Estimates for ideal, clean interfaces

Within surrogate r2SCAN+rVV10, a tetragonal MoO<sub>2</sub>(100)/Ca<sub>3</sub>VN<sub>3</sub>(010) junction (remark: this method failed a lab check: work of separation) is found to have a work of separation of 1.48 J/m².